Machine-learning estimates, not calculations

When Ge on In's site next to Y on In's site in bixbyite In2O3 is calculated with ML-estimated HSE06, the binding energy with pair and constituents neutral is 0.08 eV.
When the Sc_Si-V_Si pair in the -2 charge state in SiC (F-43m) (3C) is calculated with ML-estimated r2SCAN, the migration barrier is 3.85 eV.